Machine-learning estimates, not calculations

Formula & Theory & Remark & Ideal work of separation [J m-2] \\
\hline
Pm-3m TaIr$_{3}$(111)/Pm-3m ScRh$_{3}$(110) interface & ML-predicted r2SCAN+rVV10 & - & 4.53 \\
P6$_{3}$/mmc Ta$_{2}$GaC(0001)/P4$_{2}$/mnm SnO$_{2}$(100) interface & ML-predicted r2SCAN+rVV10 & this method failed a lab check: work of separation & 4.25 \\
Cmce Ga(001) on I-42m Cu2ZnGeS4(001) & ML-predicted r2SCAN+rVV10 & this method failed a lab check: work of separation & 0.8 \\
P-3m1 BaMg$_{2}$P$_{2}$(0001)/P-3m1 Er$_{2}$O$_{2}$Se(01-11) interface & ML-predicted r2SCAN+rVV10 & - & 0.89 \\
CuZn(110)/La-terminated La$_{2}$SiO$_{5}$(010) interface & ML-predicted r2SCAN+rVV10 & this method failed a lab check: a work of adhesion's change between two substrates & 0.88 \\
Fm-3m NiSi$_{2}$(110)/Im-3m K(100) interface & ML-predicted r2SCAN+rVV10 & - & 1.12 \\
R-3m CdCl$_{2}$(0001)/I4/mmm Bi$_{2}$O$_{2}$Se(101) interface & ML-predicted r2SCAN+rVV10 & - & 0.26 \\
P6$_{3}$/mmc Ho(0001)/P-3m1 Ta$_{2}$C(10-10) interface & ML-predicted r2SCAN+rVV10 & - & 4.47 \\
Fm-3m YH2(111) on P21/m In6S7(001) & ML-predicted r2SCAN+rVV10 & this method failed a lab check: work of separation & 1.51 \\
P-6m2 TaN(10-11)/Pm-3m NdZn(100) interface & ML-predicted r2SCAN+rVV10 & - & 3.16 \\
P6/mmm YCu$_{5}$(10-10)/P4/mmm TaRu(101) interface & ML-predicted r2SCAN+rVV10 & - & 3.32 \\
Fd-3m PrPt$_{2}$(100)/R-3m CdCN$_{2}$(11-20) interface & ML-predicted r2SCAN+rVV10 & this method failed a lab check: work of separation & 1.83 \\
R-3m Sr$_{3}$V$_{2}$O$_{8}$(0001)/I4/mmm Sr$_{3}$Ti$_{2}$O$_{7}$(001) interface & ML-predicted r2SCAN+rVV10 & - & 0.79 \\
P2$_{1}$ HfZrO$_{4}$(001) [ferroelectric hafnia (100)]/R-3c TeO$_{3}$(01-12) interface & ML-predicted r2SCAN+rVV10 & - & 2.95 \\
Fd-3m LaRh2(100) on Pm-3m KMgF3(100) & ML-predicted r2SCAN+rVV10 & this method failed a lab check: work of separation & 0.87 \\
I4/mmm TiH2(101) on P63mc AlN(11-20) & ML-predicted r2SCAN+rVV10 & this method failed a lab check: work of separation & 1.65 \\
Fm-3m TaC(100) on Pbca HfO2(001) & ML-predicted r2SCAN+rVV10 & this method failed a lab check: work of separation & 1.86 \\
Sr(111)/V-terminated SrVO$_{3}$(001) interface & ML-predicted r2SCAN+rVV10 & this method has passed no lab check, and failed one on pairs that react & 2.26 \\
P6/mmm MgB$_{2}$(10-11)/C2/m BaBiO$_{3}$(010) interface & ML-predicted r2SCAN+rVV10 & this method failed a lab check: work of separation & 3.09 \\
Fm-3m TaN(100) on P4/mbm Mo3B2(201) & ML-predicted r2SCAN+rVV10 & - & 3.36 \\
Ag(001)/Y$_{2}$Si$_{2}$O$_{7}$(111) interface & ML-predicted r2SCAN+rVV10 & this method failed a lab check: a work of adhesion's change between two substrates & 0.67 \\
P2$_{1}$3 FeSi(110)/P4$_{2}$/mnm GeO$_{2}$(110) interface & ML-predicted r2SCAN+rVV10 & - & 1.23 \\
P-6m2 ZrTe(10-11) on F-43m ZnTe(110) & ML-predicted r2SCAN+rVV10 & this method failed a lab check: work of separation & 1.32 \\
Fm-3m CaF2(110) on F-43m Li2AgSb(110) & ML-predicted r2SCAN+rVV10 & - & 0.96 \\
I4/mcm Cr$_{5}$B$_{3}$(101)/R-3m CaCN$_{2}$(01-12) interface & ML-predicted r2SCAN+rVV10 & this method failed a lab check: work of separation & 1.4 \\
I4/mcm Mo$_{5}$Ge$_{3}$(101)/P2$_{1}$/c MoO$_{2}$(10-1) interface & ML-predicted r2SCAN+rVV10 & - & 2.49 \\
Im-3m Ta(111) on P-62m Pd2Ge(10-10) & ML-predicted r2SCAN+rVV10 & - & 4.43 \\
Pmmn Cu$_{3}$Al(100)/I-42d CuAlSe$_{2}$(101) interface & ML-predicted r2SCAN+rVV10 & this method failed a lab check: work of separation & 1.23 \\
I4/mcm CuAl2(101) on Fm-3m LiBr(100) & ML-predicted r2SCAN+rVV10 & this method failed a lab check: work of separation & 0.26 \\
Fm-3m Pt(111)/Pmn2$_{1}$ Cu$_{2}$CdSiS$_{4}$(010) interface & ML-predicted r2SCAN+rVV10 & this method failed a lab check: work of separation & 1.44 \\
Pm-3m Ni$_{3}$Si(111)/P6$_{3}$/mmc Al$_{5}$C$_{3}$N(0001) interface & ML-predicted r2SCAN+rVV10 & this method failed a lab check: work of separation & 1.85 \\
Pm-3m LuPd(100)/Fd-3m LaRh$_{2}$(100) interface & ML-predicted r2SCAN+rVV10 & - & 3.42 \\